Machine-learning estimates, not calculations

ML-estimated DFT-HSE06 run on rutile SnO2 (space group P4_2/mnm), complex formed by a Ca substitutional on Sn and a H interstitial finished: E_b (isolated defects minus complex) for E_F at midgap = 1.4 eV
ML-DFT-HSE06 run on rutile TiO2 (space group P42/mnm), C on Ti's site next to interstitial Cu finished: E_b (isolated defects minus complex) for C_Ti^•• + Cu_i^•• -> (C_Ti-Cu_i)^•••• = 0.96 eV
ML-predicted DFT-HSE06 run on 4H-SiC, complex formed by a P substitutional on C and a Li interstitial finished: E_b (isolated defects minus complex) for P_C^• + Li_i′ -> (P_C-Li_i)^× = 0.9 eV
surrogate DFT-HSE06 run on β-Ga2O3 (space group C2/m), complex formed by a Ca substitutional on Ga and a W substitutional on Ga finished: E_b (isolated defects minus complex) for Ca_Ga′ + W_Ga^× -> (Ca_Ga-W_Ga)′ = 0.09 eV
ML-predicted DFT-HSE06 run on MgO (space group Fm-3m), complex formed by a Cl interstitial and a N interstitial finished: E_b (isolated defects minus complex) for E_F at the CBM = 0.2 eV
ML-predicted DFT-HSE06 run on wurtzite BeO (space group P6_3mc), complex formed by a Cu substitutional on Be and a Fe substitutional on Be finished: E_b (isolated defects minus complex) for Cu_Be^× + Fe_Be^• -> (Cu_Be-Fe_Be)^• = 0.34 eV
ML-DFT-HSE06 run on o-HfO2 (space group Pca2_1), complex formed by a Mn substitutional on Hf and a Sc substitutional on Hf finished: E_b (isolated defects minus complex) for Mn_Hf^× + Sc_Hf′ -> (Mn_Hf-Sc_Hf)′ = 0.06 eV
ML-predicted DFT-HSE06 run on hexagonal GaN, complex formed by a Ge substitutional on Ga and a Ga interstitial finished: E_b (isolated defects minus complex) for Ge_Ga^• + Ga_i^••• -> (Ge_Ga-Ga_i)^•••• = -1.53 eV